crystal  symmetry  case  functional  remark  result
In0.5Ga0.5As/ZnSe on InP(001)  -  -  ML-HSE06 + spin-orbit coupling  this method failed a lab check  hole barrier from the first layer into the second 0.71 eV
La6Hf6AlBSe6  R3m  (11-20) face  ML-r²SCAN+rVV10  -  work function 3.06 eV
KCuO2(110) with a MoSe2(0001) overlayer  -  -  ML-r²SCAN+rVV10 with HSE06 band edges  -  valence offset (film less substrate) 0.47 eV
amorphous As24Se57Te19  -  -  ML-r²SCAN+rVV10  a learned potential made the glass  density 4.70 g/cm³
LaAl0.5In0.5O3/PbGeO3 heterostructure, (001) orientation, at the in-plane lattice constant of SrTiO3  -  -  an ML model of a dielectric-dependent hybrid + spin-orbit coupling  this method failed a lab check  electron barrier from the first layer into the second -4.04 eV
SrLa5F17  C2  -  ML-r2SCAN meta-GGA  -  static permittivity 13.2
RuB2/F-terminated diamond(111) metal-semiconductor junction  -  -  ML-r²SCAN with HSE06 band edges  this method failed a lab check  electron barrier 0.95 eV
monolayer ZrNCl in contact with VN(100)  -  -  ML-r²SCAN+rVV10  -  unrelaxed work of separation 0.54 J/m²
Au(100) contact to AlWO4(20-1)  -  -  ML-r²SCAN+rVV10 with HSE06 band edges  this method failed a lab check  electron barrier 0.32 eV
ordered Ba3.5Sr0.5CaNb3O12  P4/mmm  -  ML-r2SCAN meta-GGA  -  estimated band gap 0.00 eV
Mn2FePt8  C2/m  (20-1) face  ML-r2SCAN meta-GGA  -  surface energy 1.85 J/m2
CdS/In0.125Al0.875As heterostructure, (001) orientation, at the in-plane lattice constant of InP  -  -  ML-HSE06 + spin-orbit coupling  this method failed a lab check  hole barrier from the first layer into the second -1.14 eV
FePt(100) contact to Cu2HgSiSe4(010)  -  -  ML-r²SCAN+rVV10 with HSE06 band edges  this method failed a lab check  electron barrier 0.23 eV
BAs(111)B with an InPO4(001) overlayer  -  -  ML-r²SCAN+rVV10 with HSE06 band edges  -  valence offset (film less substrate) -3.15 eV
Li2CeMgSe4  P2/m  -  ML-DD-r²SCANH with spin-orbit coupling  -  estimated band gap 1.91 eV
ordered ZnIn2SnAs0.25P3.75  Cm  (10-1) face  ML-r²SCAN+rVV10  -  surface energy 0.89 J/m2
Ti3Si4  Immm  -  ML-r2SCAN meta-GGA  -  mean linear thermal expansion at 300 K 8.9 ppm/K
La3Mg3Cr6BiS18  Cmme  -  ML-r2SCAN meta-GGA  without LO-TO splitting  top optical phonon 398 cm-1
MgSc2S4  Fd-3m  (210) surface  ML-r2SCAN meta-GGA  -  surface energy 0.82 J/m2
P41212 Ti5Si4(100) on P-3m1 HfS2(0001)  -  -  ML-r²SCAN+rVV10 with HSE06 band edges  this method failed a lab check  electron barrier 0.26 eV
Mg6CrO4F7  Pbca  -  ML-r²SCAN+rVV10  without LO-TO splitting  top optical phonon 698 cm-1
PdFeSi  P3m1  (11-20) face  ML-RPBE  -  adsorption energy of OH by RPBE -0.35 eV
As3Se4  C2/m  -  ML-r2SCAN meta-GGA  -  energy of formation 0.00 eV/atom
Ni3B(001) contact to AgGaS2(110)  -  -  ML-r²SCAN+rVV10 with HSE06 band edges  this method failed a lab check  electron barrier 0.71 eV